crystal	space group	case	method	monoisotopic lattice thermal conductivity [W m⁻¹ K⁻¹]
orthorhombic Zn₂MgS₃	Cmc2₁, no. 36	at 300 K	ML-r2SCAN	16